Surrogate-model predictions

crystal, space group, case, method, remark, result
3C-SiC, F-43m, Au on C's site next to Se on C's site, ML-predicted hybrid DFT (HSE06), shallow levels aren't counted, transition level above valence band (+3/+2) 0.14 eV
alpha-Al2O3, -, Sn-on-Al substitution next to a Li-on-Al substitution, surrogate hybrid DFT (HSE06), shallow levels aren't counted, transition level above valence band (+1/0) 0.83 eV
antiferrodistortive SrTiO3, -, Ni-on-Sr substitution next to a Mn-on-Ti substitution, ML-estimated hybrid DFT (HSE06), shallow levels aren't counted, transition level above valence band (-3/-4) 3.31 eV
diamond cubic Si, Fd-3m, Pd on Si's site next to Pt on Si's site, ML-estimated hybrid DFT (HSE06), shallow levels aren't counted, transition level above valence band (-1/-2) 1.05 eV